formula  space group  system  theory  remark  result
InAs  F-43m  Zr on In's site  ML-HSE06  further charges may be stable  trap level E_t − E_v (+/0) 0.41 eV
NaGaO2  Pbca  -  ML-r²SCAN  -  ε_inf 2.88